Estimates for ideal, clean interfaces

According to ML-r2SCAN+rVV10, the orthorhombic TlAgTe(100)/rhombohedral Sr3P2O8(0001) interface has a work of separation of 0.41 J/m².
According to ML-r2SCAN+rVV10, the hexagonal Ru2B3(10-12)/orthorhombic Ag2SeO4(111) interface (remark: this method failed a lab check: work of separation) has a work of separation of 1.93 J/m².
At the ML-r2SCAN+rVV10 level, the hexagonal NiSb(0001)/hexagonal Zn(0001) interface shows a work of separation of 2.57 J/m².
According to ML-r2SCAN+rVV10, the cubic TiN(100)/TaN(11-20) (P-6m2) interface has a work of separation of 3.4 J/m².
According to ML-r2SCAN+rVV10, the hexagonal Re(0001)/cubic LaRh2(110) interface has a work of separation of 3.71 J/m².
According to ML-r2SCAN+rVV10, the tetragonal MnGa(001)/cubic CaO(100) interface (remark: this method failed a lab check: work of separation) has a work of separation of 1.05 J/m².
According to ML-r2SCAN+rVV10, the hexagonal Tm(10-10)/cubic TiW(100) [bcc (100)] interface has a work of separation of 3.02 J/m².
According to ML-r2SCAN+rVV10, the rhombohedral NaHoS2(0001)/cubic CsPbF3(110) interface has a work of separation of 0.42 J/m².
At the ML-r2SCAN+rVV10 level, the tetragonal CuAl2(101)/trigonal MgI2(01-11) interface (remark: this method failed a lab check: work of separation) shows a work of separation of 0.35 J/m².
According to ML-r2SCAN+rVV10, the cubic NbC(100)/L10 MnPt(001) interface has a work of separation of 2.96 J/m².
According to ML-r2SCAN+rVV10, the C15 YRh2(110)/cubic InAs(110) interface (remark: this method failed a lab check: work of separation) has a work of separation of 2.33 J/m².
At the ML-r2SCAN+rVV10 level, the fcc Al(110)/cubic CoGa(110) interface shows a work of separation of 3.23 J/m².
At the ML-r2SCAN+rVV10 level, the cubic Fe(110)/SiC(110) (F-43m) interface (remark: this method failed a lab check: work of separation) shows a work of separation of 3.98 J/m².
According to ML-r2SCAN+rVV10, Pm-3m LaMg(100) on P42/ncm AuI(001) (remark: this method failed a lab check: work of separation) has a work of separation of 2.35 J/m².
At the ML-r2SCAN+rVV10 level, a Sc(0001)/TiO2(100) (rutile type) stack (remark: this method failed a lab check: a work of adhesion's change between two substrates) shows a work of separation of 2.62 J/m².
According to ML-r2SCAN+rVV10, the orthorhombic YGe(001)/cubic Si(100) interface (remark: this method failed a lab check: work of separation) has a work of separation of 1.85 J/m².
At the ML-r2SCAN+rVV10 level, the cubic AlAs(110)/cubic LiBr(110) interface shows a work of separation of 0.77 J/m².
According to ML-r2SCAN+rVV10, the fcc Rh(100)/tetragonal BaHI(001) interface (remark: this method failed a lab check: work of separation) has a work of separation of 0.97 J/m².
According to ML-r2SCAN+rVV10, the cubic Nb3Pt(100)/orthorhombic Sb2S3(100) interface (remark: this method failed a lab check: work of separation) has a work of separation of 2.86 J/m².
At the ML-r2SCAN+rVV10 level, Pm-3m CuAu3(100) on Pm-3m BaZrO3(110) (remark: this method failed a lab check: work of separation) shows a work of separation of 1.18 J/m².
At the ML-r2SCAN+rVV10 level, Pn-3m SiC2N4(110) on F-43m LiZnP(110) shows a work of separation of 0.52 J/m².
At the ML-r2SCAN+rVV10 level, the orthorhombic CoGe2(201)/hexagonal Cd(0001) interface shows a work of separation of 1.12 J/m².
At the ML-r2SCAN+rVV10 level, the cubic SrTiO3(110)/orthorhombic Ca2SnO4(101) interface shows a work of separation of 1.3 J/m².
According to ML-r2SCAN+rVV10, the cubic V3Sn(100)/cubic ScS(100) interface has a work of separation of 1.68 J/m².